{"compound": "NdIn2Sb12Ru4", "space_group": "Im-3", "method": "ML-DFT (r2SCAN)", "elastic constant (C44) [GPa]": 38.3}
{"compound": "C8H12O2S", "space_group": "No. 4", "method": "ML-r2SCAN+rVV10", "elastic constant (C44) [GPa]": 6.7}
{"compound": "ScWZn4", "space_group": "No. 216", "method": "ML-DFT (r2SCAN)", "elastic constant (C44) [GPa]": 86.4}
{"compound": "Ca2As2O7", "space_group": "C2/c", "method": "ML-DFT (r2SCAN)", "elastic constant (C44) [GPa]": 39.5}
{"compound": "Na2MgCd2SnH4S8", "space_group": "No. 2", "method": "ML-r2SCAN+rVV10", "elastic constant (C44) [GPa]": 11.5}
{"compound": "DyPtGa", "space_group": "Pnma", "method": "ML-DFT (r2SCAN)", "elastic constant (C44) [GPa]": 55.1}
{"compound": "RbZnInSe3", "space_group": "No. 8", "method": "ML-r2SCAN+rVV10", "elastic constant (C44) [GPa]": 13.9}
{"compound": "SrGaRh2Si2", "space_group": "No. 164", "method": "ML-DFT (r2SCAN)", "elastic constant (C44) [GPa]": 47.9}
{"compound": "TlZr3N4", "space_group": "I4/mmm", "method": "ML-DFT (r2SCAN)", "elastic constant (C44) [GPa]": 69.2}
{"compound": "YRu6P4", "space_group": "No. 187", "method": "ML-DFT (r2SCAN)", "elastic constant (C44) [GPa]": 114.1}
{"compound": "La6Sc2AlFe2", "space_group": "No. 99", "method": "ML-DFT (r2SCAN)", "elastic constant (C44) [GPa]": 20.6}
{"compound": "Mg12CrBi3Rh6Au4", "space_group": "No. 123", "method": "ML-DFT (r2SCAN)", "elastic constant (C44) [GPa]": 46.4}
{"compound": "Ca3Mg2ZnGe3", "space_group": "No. 129", "method": "ML-DFT (r2SCAN)", "elastic constant (C44) [GPa]": 41.5}
{"compound": "YAgAs", "space_group": "P63/mmc", "method": "ML-DFT (r2SCAN)", "elastic constant (C44) [GPa]": 38.7}
{"compound": "Sc4Fe3Co4CuRh", "space_group": "No. 38", "method": "ML-DFT (r2SCAN)", "elastic constant (C44) [GPa]": 51.2}
{"compound": "YMnZn11", "space_group": "C2/m", "method": "ML-DFT (r2SCAN)", "elastic constant (C44) [GPa]": 69.4}
{"compound": "BaCrCl4", "space_group": "I-4", "method": "ML-r2SCAN+U", "elastic constant (C44) [GPa]": 10.2}
{"compound": "C7H8CdN4O5S", "space_group": "No. 4", "method": "ML-r2SCAN+rVV10", "elastic constant (C44) [GPa]": 10.5}
{"compound": "CoMoTeO6", "space_group": "P21212", "method": "ML-r2SCAN+U", "elastic constant (C44) [GPa]": 24.7}
{"compound": "C12H10O2PbSc2", "space_group": "No. 14", "method": "ML-r2SCAN+rVV10", "elastic constant (C44) [GPa]": 12.3}
{"compound": "Rb2Ir4ZnSb3", "space_group": "No. 115", "method": "ML-DFT (r2SCAN)", "elastic constant (C44) [GPa]": 33.2}
{"compound": "Hf3Si2P4", "space_group": "No. 15", "method": "ML-r2SCAN+rVV10", "elastic constant (C44) [GPa]": 90.8}
{"compound": "Y10S3Sb3", "space_group": "No. 189", "method": "ML-DFT (r2SCAN)", "elastic constant (C44) [GPa]": 43.0}
{"compound": "Mg2As2O7", "space_group": "No. 15", "method": "ML-DFT (r2SCAN)", "elastic constant (C44) [GPa]": 57.1}